Properties predicted by machine learning:

ML-r2SCAN with HSE06 band edges gives the V_Ba defect in tetragonal Ba2SiAs4 (I-42d, no. 122) (remark: further charges may be stable) a transition level above valence band (+1/0) of 0.15 eV.

ML-r2SCAN+rVV10 gives orthorhombic C5H7BrO2Pd (Amm2, no. 38) a hole mass of 3.7 m_e.